A fitted model's guesses for real and hypothetical materials (not simulated directly)

| Crystal | Symmetry | Functional | Modulus of elasticity in shear [GPa] |
|---|---|---|---|
| BaIr2GeB | I4mm | ML-r2SCAN | 60 |